Estimated by a model fitted to DFT

## Ge(111) [Fd-3m] covered by Ti3Ge(110) [I-4]
ML-r2SCAN+rVV10 results
remark: this method failed a lab check: work of separation
work of separation: 2.43 J/m²

## ZrB12(100) [Fm-3m] covered by Cu(110) [Fm-3m]
ML-r2SCAN+rVV10 results
work of separation: 3.35 J/m²

## Mo2C(010) [Pbcn] covered by SrPd5(10-10) [P6/mmm]
ML-r2SCAN+rVV10 results
work of separation: 3.99 J/m²

## BeTe(110) [F-43m] covered by AuZn(111) [Pm-3m]
ML-r2SCAN+rVV10 results
remark: this method failed a lab check: work of separation
work of separation: 0.77 J/m²

## MoB(001) [I41/amd] covered by TiB2(10-12) [P6/mmm]
ML-r2SCAN+rVV10 results
work of separation: 5.17 J/m²

## ScNi2(100) [Fd-3m] covered by TaN(10-11) [P-62m]
ML-r2SCAN+rVV10 results
work of separation: 3.3 J/m²

## TbN(100) [Fm-3m] covered by SrBi2Ta2O9(100) [Cmc21]
ML-r2SCAN+rVV10 results
work of separation: 1.56 J/m²

## FePt(100) [P4/mmm] covered by CrB4(100) [Pnnm]
ML-r2SCAN+rVV10 results
work of separation: 5.25 J/m²